Estimated by a model fitted to DFT

With ML-estimated r²SCAN+rVV10, we obtain for Fm-3m Ag(100) on R-3m KHoS2(0001) (remark: this method failed a lab check: work of separation) a work of separation of 0.29 J/m².

With ML-estimated r²SCAN+rVV10, we obtain for NbRuSb(110) [F-43m] with a ZrSi2(010) [Cmcm] overlayer (remark: this method failed a lab check: work of separation) a work of separation of 3.27 J/m².

With ML-estimated r²SCAN+rVV10, we obtain for LaAsTe(001) [Pnma] with a ZrTe(11-20) [P-6m2] overlayer (remark: this method failed a lab check: work of separation) a work of separation of 0.89 J/m².

Calculations on Cu3Al(100) [Pmmn] with a Co2FeSi(111) [Fm-3m] overlayer with ML-estimated r²SCAN+rVV10 yield a work of separation of 3.56 J/m².

Calculations on CsAu(100) [Pm-3m] with a Ba2PdF6(100) [Cmce] overlayer with ML-estimated r²SCAN+rVV10 yield a work of separation of 0.64 J/m².

Calculations on VTc(110) [Pm-3m] with a NbIr(101) [P4/mmm] overlayer with ML-estimated r²SCAN+rVV10 yield a work of separation of 5.42 J/m².

Calculations on AgMg(110) in contact with CaMoO4(001) with ML-estimated r²SCAN+rVV10 (remark: this method failed a lab check: a work of adhesion's change between two substrates) yield a work of separation of 0.69 J/m².

Calculations on TbHg(110) [Pm-3m] with an Ag(111) [Fm-3m] overlayer with ML-estimated r²SCAN+rVV10 yield a work of separation of 2.01 J/m².

Calculations on In(101) in contact with TaN-ended tungsten carbide-type TaN(10−11) with ML-estimated r²SCAN+rVV10 (remark: this method has passed no lab check, and failed one on pairs that react) yield a work of separation of 2.08 J/m².

Calculations on InSe(0001) [P-6m2] with a PtS(100) [P4_2/mmc] overlayer with ML-estimated r²SCAN+rVV10 yield a work of separation of 0.67 J/m².

With ML-estimated r²SCAN+rVV10, we obtain for RuAl(110) in contact with corundum-type In2O3(01−12) (remark: this method failed a lab check: a work of adhesion's change between two substrates) a work of separation of 2.24 J/m².

With ML-estimated r²SCAN+rVV10, we obtain for W(100) [Im-3m] with a Co2Si(001) [Pnma] overlayer a work of separation of 5.26 J/m².

With ML-estimated r²SCAN+rVV10, we obtain for NdHg(111) [Pm-3m] with a PdCoO2(0001) [R-3m] overlayer a work of separation of 4.2 J/m².

With ML-estimated r²SCAN+rVV10, we obtain for Tl(0001) on MgB-ended MgB2(10−14) (aluminium diboride structure) (remark: this method has passed no lab check, and failed one on pairs that react) a work of separation of 1.3 J/m².

With ML-estimated r²SCAN+rVV10, we obtain for Cmc21 Rb2Se3(010) on P-31m BaSb2O6(10-12) a work of separation of 0.7 J/m².

With ML-estimated r²SCAN+rVV10, we obtain for I-4 Ni3P(110) on P63/mmc AuSn(0001) a work of separation of 2.06 J/m².

Calculations on Pnma PtSi(011) on P4/mmm FeNi(101) with ML-estimated r²SCAN+rVV10 yield a work of separation of 3.21 J/m².

With ML-estimated r²SCAN+rVV10, we obtain for Pm-3m LaZn(111) on I-42d CuAlS2(103) (remark: this method failed a lab check: work of separation) a work of separation of 1.92 J/m².

With ML-estimated r²SCAN+rVV10, we obtain for Ce(001) in contact with VC(001) (remark: this method has passed no lab check, and failed one on pairs that react) a work of separation of 2.75 J/m².

With ML-estimated r²SCAN+rVV10, we obtain for AuZn(111) [Pm-3m] with an AuSn(10-11) [P6_3/mmc] overlayer a work of separation of 1.8 J/m².

With ML-estimated r²SCAN+rVV10, we obtain for MnPd(110) [P4/mmm] with an AuSn(10-11) [P6_3/mmc] overlayer a work of separation of 2.41 J/m².

With ML-estimated r²SCAN+rVV10, we obtain for Al2O3(01-12) [R-3c] with a LaSn3(110) [Pm-3m] overlayer (remark: this method failed a lab check: work of separation) a work of separation of 0.79 J/m².

Calculations on Fm-3m Al(100) on Cmcm FeAl6(001) with ML-estimated r²SCAN+rVV10 yield a work of separation of 1.87 J/m².

Calculations on RbCaF3(110) [Pm-3m] with a LaCuO3(11-20) [R-3c] overlayer with ML-estimated r²SCAN+rVV10 (remark: this method failed a lab check: work of separation) yield a work of separation of 0.91 J/m².